Surrogate-model predictions

Task: estimate the ML-r2SCAN result for the interstitial Mn atom with charge +2 in Hf0.5Zr0.5O2 in hafnia's polar orthorhombic form, with Hf and Zr in alternate (001) planes.
Answer: rate-limiting migration barrier 2.4 eV